Surrogate-model predictions

Formula, Theory, Remark, Work of separation W_sep [J m⁻²]
Ag(001) on TiSi(210) (FeB structure), surrogate r2SCAN+rVV10, "this method has passed no lab check, and failed one on pairs that react", 2.12
Fddd TiSi2(001) on P4/nmm HfSiS(001), surrogate r2SCAN+rVV10, -, 0.91
F-43m CdSe(110)/I4_1/a SrMoO4(112) interface, surrogate r2SCAN+rVV10, -, 0.37
P6/mmm LaGa2(10-12)/P4/mbm Ta3B2(110) interface, surrogate r2SCAN+rVV10, -, 3.33